Surrogate-model predictions

Q: What does ML-predicted HSE06 give for interstitial Fe next to interstitial Na in monoclinic HfO2 (remark: shallow levels aren't counted)?
A: The thermodynamic +3/+2 level above the valence band is 2.2 eV.